Approximate values from a learned model for materials that may not exist (not simulated directly):

formula & space group & case & functional & remark & result \\
\hline
Ba$_{2}$OTe & No. 129 & Pm substituting for Ba & ML-hybrid DFT (HSE06) & further charges may be stable; 4f levels left out & (1+/0) charge transition level above the VBM 2.6 eV \\
ZrO$_{2}$/Mg$_{3}$Ga interface & - & - & ML-DFT (r2SCAN) & a learned potential made the glass; this method failed a lab check & effective metal work function 3.5 eV \\
Mg$_{0.6}$Nb$_{0.4}$O$_{1.16}$N$_{0.29}$ on ML WS$_{2}$ & - & - & ML-r²SCAN with hybrid band edges & a learned potential made the glass; this method failed a lab check & conduction-edge offset (Mg$_{0.6}$Nb$_{0.4}$O$_{1.16}$N$_{0.29}$ relative to WS$_{2}$) 1.4 eV \\
Mg$_{2}$In$_{2}$S$_{5}$ & No. 156 & - & ML-r²SCAN+rVV10 & - & formation energy from the elements -1.1 eV per atom \\
WGeAl & Imma & - & ML-DFT (r2SCAN) & - & modulus of rigidity (G) 103 GPa \\
interface of InGaAs (12.5% In) with AlAsP (62.5% P) grown on GaAs(110) & - & - & ML-HSE06 + spin-orbit coupling & this method failed a lab check & conduction band lineup (AlAs$_{0.375}$P$_{0.625}$ measured from In$_{0.125}$Ga$_{0.875}$As) 0.0 eV \\
interface of HgCdS (37.5% Hg) with In$_{0.5625}$Ga$_{0.4375}$As$_{0.8125}$P$_{0.1875}$ grown on AlAs$_{0.9375}$P$_{0.0625}$(001) & - & - & ML-HSE06 + spin-orbit coupling & this method failed a lab check & conduction band lineup (In$_{0.5625}$Ga$_{0.4375}$As$_{0.8125}$P$_{0.1875}$ measured from Hg$_{0.375}$Cd$_{0.625}$S) 0.6 eV \\
glassy Si-Zr-O-N (cation ratio Si:Zr = 59:41, N/(N+O) = 0.27) & - & - & ML-r²SCAN with HSE06's shift & a learned potential made the glass; this method failed a lab check & estimated optical band gap (Tauc) 4.0 eV \\
AgRhIn$_{5}$ & No. 123 & - & ML-DFT (r2SCAN) & - & bulk elastic modulus 76 GPa \\
ZrSc$_{2}$V$_{2}$SN & No. 156 & - & ML-DFT (r2SCAN) & - & estimated bandgap energy 0.0 eV \\
RbSrSnNbO6 & F-43m & temperature: 300 & ML-DFT (r2SCAN) & - & lattice contribution to the thermal conductivity at 300 K (directional average, single isotope per element, r2SCAN + BTE) 6 W/(m K) \\
Y$_{2}$ScGaN (112) & No. 123 & - & ML-DFT (r2SCAN) & - & work function 3.0 eV \\